## RaZrF6 (Cmme), interstitial F, in the growth that favours it most
ML-r²SCAN with HSE06 band edges results
remark: further charges may be stable
E_form at the VBM (q = -1): 4.08 eV

## In₈Ba₈O₁₉ (#8), N on the O site (NO), in the growth that favours it most
ML-r²SCAN with HSE06 band edges results
remark: further charges may be stable
E_form at the VBM (q = -1): 4.06 eV

## Ga₂SiSe (#122), interstitial H atom (Hᵢ), in the growth that favours it most
ML-r²SCAN with HSE06 band edges results
remark: further charges may be stable
E_form at the VBM (q = -1): 2.78 eV

## monocalcium dialuminate (CaAl₄O₇) (#15), interstitial H atom (Hᵢ), in the growth that favours it most
ML-r²SCAN with HSE06 band edges results
remark: further charges may be stable
E_form at the VBM (q = -1): 6.42 eV

## BeErCsTe₃ (#63), Cs vacancy (VCs), in the growth that favours it most
ML-r²SCAN+rVV10 with HSE06 band edges results
remark: further charges may be stable
E_form at the VBM (q = -1): 1.13 eV

## molybdenum(IV) telluride (MoTe₂) (#160), Ta on the Mo site (TaMo), in the growth that favours it most
ML-r²SCAN+rVV10 with HSE06 band edges results
remark: further charges may be stable
E_form at the VBM (q = -1): 0.42 eV

## Ir₂GaBiS₆ (#11), Mg on the Ga site (MgGa), in the growth that favours it most
ML-r²SCAN with HSE06 band edges results
remark: further charges may be stable
E_form at the VBM (q = -1): 1.44 eV

## Al₂Cu₂OS₃ (#5), Cu vacancy (VCu), in the growth that favours it most
ML-r²SCAN with HSE06 band edges results
remark: further charges may be stable
E_form at the VBM (q = -1): 1.14 eV

## Mg2P2O7 (P21/c), interstitial O, in the growth that favours it most
ML-r²SCAN with HSE06 band edges results
remark: further charges may be stable
E_form at the VBM (q = -1): 6.33 eV

## SbAl₃O₆ (#14), C on the O site (CO), in the growth that favours it most
ML-r²SCAN with HSE06 band edges results
remark: further charges may be stable
E_form at the VBM (q = -1): 8.04 eV

## aluminium nitride (AlN) (#225), Si on the Al site (SiAl), in the growth that favours it most
ML-r²SCAN with HSE06 band edges results
remark: further charges may be stable
E_form at the VBM (q = -1): 9.68 eV

## Sn₂BeMgP₄ (#82), O on the P site (OP), in the growth that favours it most
ML-r²SCAN with HSE06 band edges results
remark: further charges may be stable
E_form at the VBM (q = -1): 3.89 eV

## Al₂Ca₃Si₃O₁₂ (#230), Mg on the O site (MgO), in the growth that favours it most
ML-r²SCAN with HSE06 band edges results
remark: further charges may be stable
E_form at the VBM (q = -1): 11.47 eV

## MgTiN2 (P4/nmm), C on N's site, in the growth that favours it most
ML-r²SCAN with HSE06 band edges results
remark: further charges may be stable
E_form at the VBM (q = -1): 2.40 eV

## FeAs₄ (#20), Ge on the As site (GeAs), in the growth that favours it most
ML-r²SCAN with HSE06 band edges results
remark: further charges may be stable
E_form at the VBM (q = -1): 1.14 eV

## calcium ethanedioate (CaC₂O₄) (#53), interstitial H atom (Hᵢ), in the growth that favours it most
ML-r²SCAN with HSE06 band edges results
remark: further charges may be stable
E_form at the VBM (q = -1): 5.77 eV

## Cd₄MgS₅ (#160), Li on the Mg site (LiMg), in the growth that favours it most
ML-r²SCAN+rVV10 with HSE06 band edges results
remark: further charges may be stable
E_form at the VBM (q = -1): 1.48 eV

## Zn₂TeSe (#156), W on the Zn site (WZn), in the growth that favours it most
ML-r²SCAN+rVV10 with HSE06 band edges results
remark: further charges may be stable
E_form at the VBM (q = -1): 4.74 eV

## LaScS₃ (#36), Zr on the La site (ZrLa), in the growth that favours it most
ML-r²SCAN+rVV10 with HSE06 band edges results
remark: further charges may be stable
E_form at the VBM (q = -1): 3.40 eV

## TiHf₂Te₆ (#12), vanadium on the Hf site, in the growth that favours it most
ML-r²SCAN+rVV10 with HSE06 band edges results
remark: further charges may be stable
E_form at the VBM (q = -1): 0.78 eV

## Ag2GaInSe4 (I-42m), N on Se's site, in the growth that favours it most
ML-r²SCAN with HSE06 band edges results
remark: further charges may be stable
E_form at the VBM (q = -1): 3.50 eV

## AlZnLa₃S₇ (#173), F on the S site (FS), in the growth that favours it most
ML-r²SCAN with HSE06 band edges results
remark: further charges may be stable
E_form at the VBM (q = -1): 4.45 eV

## NbCuS₃ (#62), W on the Nb site (WNb), in the growth that favours it most
ML-r²SCAN with HSE06 band edges results
remark: further charges may be stable
E_form at the VBM (q = -1): 1.99 eV

## MgCu₂SiTe₃S (#8), interstitial H atom (Hᵢ), in the growth that favours it most
ML-r²SCAN+rVV10 with HSE06 band edges results
remark: further charges may be stable
E_form at the VBM (q = -1): 2.27 eV

## GeZn₂S₃ (#36), S vacancy (VS), in the growth that favours it most
ML-r²SCAN+rVV10 with HSE06 band edges results
remark: further charges may be stable
E_form at the VBM (q = -1): 3.70 eV

## Y2Ge2O7 (Fd-3m), Cl on O's site, in the growth that favours it most
ML-r²SCAN with HSE06 band edges results
remark: further charges may be stable
E_form at the VBM (q = -1): 9.66 eV

## Hf₂Al₂Ca₂O₉ (#60), Er on the Hf site (ErHf), in the growth that favours it most
ML-r²SCAN with HSE06 band edges results
remark: further charges may be stable
E_form at the VBM (q = -1): 3.28 eV

## zirconium trisulphide (ZrS₃) (#63), O on the S site (OS), in the growth that favours it most
ML-r²SCAN+rVV10 with HSE06 band edges results
remark: further charges may be stable
E_form at the VBM (q = -1): 3.22 eV

## Be₂CaTe₃ (#9), Ca antisite on the Be site (CaBe), in the growth that favours it most
ML-r²SCAN with HSE06 band edges results
remark: further charges may be stable
E_form at the VBM (q = -1): 3.80 eV

## HoPO4 (I41/amd), Zr on Ho's site, in the growth that favours it most
ML-r²SCAN with HSE06 band edges results
remark: further charges may be stable
E_form at the VBM (q = -1): 9.00 eV

## ZnTb₂S₄ (#62), Zn antisite on the Tb site (ZnTb), in the growth that favours it most
ML-r²SCAN with HSE06 band edges results
remark: further charges may be stable
E_form at the VBM (q = -1): 2.54 eV

## barium metaantimonate (BaSb₂O₆) (#162), K on the Ba site (KBa), in the growth that favours it most
ML-r²SCAN with HSE06 band edges results
remark: further charges may be stable
E_form at the VBM (q = -1): 3.19 eV